According to ML-GW (G0W0 from HSE06), ZrHf$_2$Ge [Fm$\bar{3}$m] has a predicted bandgap of 0.27 eV.